Estimates, from a fitted model

# ML-estimated forbidden gap [eV]; ML-estimated atomic volume [Å³/atom]; ML-estimated formation enthalpy [eV per atom]
BiSI0.2Cl0.8: 1.77, 26.3, -0.64
V2TmBO8: 3.34, 11.89, -2.84
Ga2HgS3.6Se0.4: 2.63, 22.5, -0.72
Ca3MoSe2O4: 1.68, 17.55, -2.48
ordered Cd0.5Hg0.5S: 1.60, 25.0, -0.48
Fm-3m Cs1.94Rb0.06TeCl6: 2.83, 31.7, -1.48
AgIn3K2Te6: 1.27, 34.7, -0.63
K3In3Si7Te20: 1.33, 33.4, -0.42